The numbers that follow are not calculations or measurements: all are machine-learned estimates of what the specified method would give. Some random noise has been added.

The value we adopt for the surrogate DFT-r2SCAN segregation energy (negative when the best interface site is more stable than a site inside the semiconductor) of the S_Si substitutional defect located at the Si (100)/IrSn (relaxed from COD 1522618) boundary (remark: an idealized interface) is -1.4 eV.
If you need the work of adhesion (energy per area to part the interface into relaxed surfaces, leaving the impurity where the energy is lower) for Os (0001) on TaN (10-11) (ε-TaN structure) with 5.4e14 atoms/cm² of chlorine between them (remark: this method has passed no lab check, and failed one on pairs that react), surrogate r2SCAN+rVV10 gives 0.3 J m⁻².
The surrogate DFT-r2SCAN number for the relaxed work of separation (cost per unit area of detaching the film, with the impurity on the more favourable face) of the Co (0001)/Mo2C (101) (ζ-Fe2N type) stack with fluorine at a dose of 4.7e14 cm^-2 between the layers (remark: not checked against measurements) is about 2.00 J m⁻².
This section concerns CuAu (101) in contact with Ni2Si (210) (Co2Si type) across an interface containing carbon at 11.3 atoms per nm² (remark: not checked against measurements), whose work of separation after relaxation in surrogate DFT-r2SCAN is 1.1 J m⁻².
For Te on N's site next to interstitial Sc in beta-Si3N4 (P63/m), the E_bind (positive if bound) for neutral defects expected from surrogate DFT-HSE06 is about -0.4 eV.
For the energy of segregation (dopant at the optimal interface site minus dopant in the semiconductor) for an extra chlorine atom between lattice sites at the buried interface of Pt3Si-covered SiGe (110) (remark: an idealized interface), the surrogate DFT-r2SCAN value is about -3.9 eV.
Property: binding energy (positive if they attract) (between neutral defects); system: Ga on Ge's site next to Nb on Ge's site in zinc-blende SiGe (F-43m, an ordered alloy); surrogate DFT-HSE06 value: about 1.0 eV.
The short answer is that the surrogate DFT-HSE06 association energy (positive means attraction) for neutral defects for a C vacancy adjacent to C-site Br (V_C–Br_C) in 3C-SiC is 3.3 eV.
The surrogate DFT-HSE06 prediction for the binding energy (positive if they attract) (between neutral defects) of the palladium-scandium pair (Pd_Mo–Sc_i) in 2H-MoS2 (P63/mmc, no. 194) is 2.08 eV.
[surrogate DFT-r2SCAN] The solute segregation energy (energy with the dopant at its preferred interface site less that with it in the semiconductor) for zinc at a site normally held by Ge at the Ge (100) face beneath a layer of Hf5Si3 (remark: an idealized interface) is -1.3 eV.
Method: surrogate DFT-r2SCAN; property: minimum segregation energy (interface minus semiconductor interior, at the most favourable site); structure: the W (bcc)/Ge (110) heterointerface hosting a single zirconium interstitial (remark: an idealized interface); value: -2.8 eV.
For the binding energy of the complex (energy released on pairing) for neutral defects of Pd on a lattice site complexed with Ru on a lattice site in diamond-cubic Ge, surrogate DFT-HSE06 yields 0.32 eV.
If you need the bulk-to-interface segregation energy for one hydrogen atom in an interstitial position at the interface that SiGe (110) forms with La (remark: an idealized interface), surrogate DFT-r2SCAN gives about -1.87 eV.
Modelling an interface between ScSn2 and Si (110) containing a substitutional phosphorus atom (remark: an idealized interface) with surrogate DFT-r2SCAN, one finds that the segregation energy (negative when the best interface site is more stable than a site inside the semiconductor) is about -1.0 eV.
With surrogate DFT-HSE06, the pair binding energy (positive means attraction) for neutral defects for a F–Mo defect pair (F(i)–Mo(i)) in germanium is 1.5 eV.
